Formula & Space group & System & Theory & Remark & Result \\
\hline
barium bismuth niobium oxide Ba₂BiNbO₆ & R3̄m & - & ML-DFT-r2SCAN & - & hole mass 0.5 m_e \\
Na₂Cu(CO₃)₂ & P2₁/c & - & ML-DFT-HSE06 & - & estimated band gap 3.9 eV \\
Ba₂ZrS₄ (110) [I4/mmm] covered by SrZnF₄ (112) [I4₁/a] & - & - & ML-r2SCAN+rVV10 & this method failed a lab check & work of separation 1.1 J/m² \\
AuTi on amorphous SiO2 & - & - & ML-DFT-r2SCAN & a learned potential made the glass & unrelaxed work of separation 1.1 J/m² \\
GeCON₂ & P2₁ & - & ML-DFT-r2SCAN & - & electronic permittivity 3.0 \\
Sn solute in Cu at 400 K & - & - & ML-DFT-r2SCAN & - & free energy of segregation to grain boundaries -0.6 eV \\
BaAl₃NiB₁₂Rh₈ & P6₃mc & - & ML-DFT-r2SCAN & - & estimated band gap 0.0 eV \\
LuYMgSnO₆ & Pma2 & - & ML-r2SCAN and PBEsol+U & - & static dielectric constant 17 \\
Mg2Fe3ReCN2O9 & P212121 & N on O's site & ML-DFT-HSE06 & further charges may be stable & transition level above valence band (0/-1) 0.7 eV \\
V₁₂Co₇Cu₁₄Re₆ intermetallic & I4mm & (100) surface & ML-DFT-r2SCAN & - & adsorption energy of NH3 by r2SCAN -1.3 eV \\
titanium chromium carbide Ti₃CrC & P4̄m2 & - & ML-DFT-r2SCAN & - & bulk modulus 136 GPa \\
In₀.₆₈₇₅Ga₀.₃₁₂₅As₀.₅P₀.₅/In₀.₁₂₅Al₀.₇₅Ga₀.₁₂₅As₀.₆₂₅Sb₀.₃₇₅ heterojunction, pseudomorphic on In₀.₃₇₅Al₀.₆₂₅As(001) & - & - & ML-HSE06 + spin-orbit coupling & this method failed a lab check & electron barrier from the first layer into the second 0.8 eV \\
β-Al0.5In0.25Ga1.25O3/β-AlIn0.5Ga0.5O3 on β-Al0.25In0.25Ga1.5O3(−201) & - & - & an ML model of a dielectric-dependent hybrid + spin-orbit coupling & this method failed a lab check & hole barrier from the first layer into the second 0.0 eV \\
amorphous B₀.₇₇Ti₀.₁₅Si₀.₀₈O₁.₂₃₅N₀.₂₅₃ & - & - & ML-r2SCAN+rVV10 & a learned potential made the glass & formation energy -2.3 eV/atom \\
amorphous Sb23Ge3Se46Te28 & - & - & an ML model of a learned potential & - & density 5.3 g/cm³ \\
Na3TlO4 & P21/c & (11-3) surface & ML-DFT-r2SCAN & - & surface energy 0.6 J/m² \\